Approximate values from a learned model for known or invented materials (not simulated directly)

When interstitial Si in Al2SiS (I-42d) (in the growth that favours it most) is calculated with ML-r2SCAN with HSE06 band edges (remark: further charges may be stable), the formation energy with Fermi level in mid gap is 2.50 eV.
When Sn$_5$P$_{12}$S$_5$ (P2$_1$, #4) is calculated with ML-DFT-HSE06, the electronic permittivity is 9.8.
When monolayer h-BN on NbS2 is calculated with ML-r2SCAN+rVV10, the unrelaxed work of separation is 0.29 J/m².
We ran ML-r2SCAN+U, with HSE06's ε∞ on FeIn$_6$HoO$_{12}$ (I$\bar{4}$m2, #119) and found that its static permittivity is 13.5.
We ran ML-r2SCAN with HSE06 band edges on Ni incorporated on the Hf sublattice in TaHfN$_3$ (R3c, #161) (at the chemical potential limit most favorable to the defect) (remark: further charges may be stable) and found that its formation energy with Fermi level in mid gap is 3.27 eV.
When Ag with Mn in solid solution (750 K) is calculated with ML-DFT-r2SCAN, the free energy of segregation to grain boundaries is -0.01 eV.
When AgMg(110) on a Si-terminated La$_2$SiO$_5$(010) substrate is calculated with ML-r2SCAN+rVV10 (remark: this method failed a lab check), the work of separation is 0.87 J/m².
When hexagonal SrAg$_5$(0001) on top of LaFeOS(100) [P4/nmm] is calculated with ML-r2SCAN+rVV10 with HSE06 band edges (remark: this method failed a lab check), the electron barrier is 0.88 eV.